Surrogate-model predictions

Formula & Method & Remark & Work of separation [J m-2] \\
\hline
NbIr3 (100) [Pm-3m] on a Ta2AlC (0001) [P6_3/mmc] substrate & ML-predicted r²SCAN+rVV10 & - & 7 \\
Ga2Te5 (101) [I4/m] on a Sr2NI (10-11) [R-3m] substrate & ML-predicted r²SCAN+rVV10 & - & 0.6 \\
BaBr2 (100) [Pnma] on an AlF3 (01-12) [R-3c] substrate & ML-predicted r²SCAN+rVV10 & - & 0.9 \\
I4/mmm Ba2ZnN2(001) on Fm-3m PbTe(100) & ML-predicted r²SCAN+rVV10 & - & 0.6 \\
LiGa (110) [Fd-3m] on a Sr2Nb5O9 (001) [P4/mmm] substrate & ML-predicted r²SCAN+rVV10 & - & 1.2 \\
NbIr (110) [P4/mmm] on a Ti3AlN (110) [Pm-3m] substrate & ML-predicted r²SCAN+rVV10 & - & 5 \\
TiSi (110) [Pnma] on a Sc4C3 (100) [I-43d] substrate & ML-predicted r²SCAN+rVV10 & this method failed a lab check: work of separation & 2.4 \\
ZrRh3 (100) [Pm-3m] on a HfO2 (001) [P4_2/nmc] substrate & ML-predicted r²SCAN+rVV10 & this method failed a lab check: work of separation & 2.2 \\
NiTe2 (0001) [P-3m1] on a VNi3 (101) [I4/mmm] substrate & ML-predicted r²SCAN+rVV10 & - & 2.8 \\
P4/mmm CuAu(001) on P4/nmm PbBrF(001) & ML-predicted r²SCAN+rVV10 & this method failed a lab check: work of separation & 0.7 \\
Rh (111) [Fm-3m] on a TbHg (110) [Pm-3m] substrate & ML-predicted r²SCAN+rVV10 & - & 3.8 \\
FePt (001) [P4/mmm] on an Al (111) [Fm-3m] substrate & ML-predicted r²SCAN+rVV10 & - & 4.6 \\
W (111) [Pm-3n] on a SrIn2P2 (0001) [P6_3/mmc] substrate & ML-predicted r²SCAN+rVV10 & this method failed a lab check: work of separation & 3.5 \\
PtIn2 (111) [Fm-3m] on a PrH2 (110) [Fm-3m] substrate & ML-predicted r²SCAN+rVV10 & - & 1.5 \\
ErMg (111) [Pm-3m] on a Mo (110) [Im-3m] substrate & ML-predicted r²SCAN+rVV10 & - & 3.2 \\
Ac (100) [Fm-3m] on an InGaN2 (110) [Pmc2_1] [wurtzite (10-10)] substrate & ML-predicted r²SCAN+rVV10 & this method failed a lab check: work of separation & 2.2 \\
LiZn (100) [Fd-3m] on a Nb2C (201) [Pnma] substrate & ML-predicted r²SCAN+rVV10 & - & 2.9 \\
SrZrO3 (110) [Pm-3m] on an AgGaSe2 (101) [I-42d] substrate & ML-predicted r²SCAN+rVV10 & - & 0.9 \\
SrAg5 (0001) [P6/mmm] on a HfB2 (0001) [P6/mmm] substrate & ML-predicted r²SCAN+rVV10 & - & 3.7 \\
YRh2 (110) [Fd-3m] on a NaCl (110) [Fm-3m] substrate & ML-predicted r²SCAN+rVV10 & this method failed a lab check: work of separation & 0.8 \\
LaZn (111) [Pm-3m] on a NdGaO3 (110) [Pnma] substrate & ML-predicted r²SCAN+rVV10 & this method failed a lab check: work of separation & 2.2 \\
AlB2 (0001) [P6/mmm] on a Li2CeP2 (0001) [P-3m1] substrate & ML-predicted r²SCAN+rVV10 & this method failed a lab check: work of separation & 0.6 \\
TiSi2 (111) [Fddd] on a Ni2Si (001) [Pnma] substrate & ML-predicted r²SCAN+rVV10 & - & 3.4 \\
TlSbTe2 (0001) [R-3m] on a WSe2 (0001) [P6_3/mmc] substrate & ML-predicted r²SCAN+rVV10 & - & 0.2 \\
ThP (100) [Fm-3m] on a PdCoO2 (01-12) [R-3m] substrate & ML-predicted r²SCAN+rVV10 & - & 2.4 \\
Nb3Sn (110) [Pm-3n] on a CsAu (110) [Pm-3m] substrate & ML-predicted r²SCAN+rVV10 & this method failed a lab check: work of separation & 1.5 \\
WSi2 (001) [I4/mmm] on a VIr3 (111) [Pm-3m] substrate & ML-predicted r²SCAN+rVV10 & - & 4.7 \\
Ti (10-10) [P6_3/mmc] on a TaO2 (100) [P4_2/mnm] substrate & ML-predicted r²SCAN+rVV10 & - & 3.9 \\
HfTe2 (0001) [P-3m1] on a V3Si (100) [Pm-3n] substrate & ML-predicted r²SCAN+rVV10 & - & 1.5 \\
FeF2 (101) [P4_2/mnm] on an InS (010) [Pnnm] substrate & ML-predicted r²SCAN+rVV10 & - & 1 \\
Pt (111) [Fm-3m] on a PdAs2 (111) [Pa-3] substrate & ML-predicted r²SCAN+rVV10 & - & 3.3 \\
ScGe (010) [Cmcm] on an Au (110) [Fm-3m] substrate & ML-predicted r²SCAN+rVV10 & - & 2.8 \\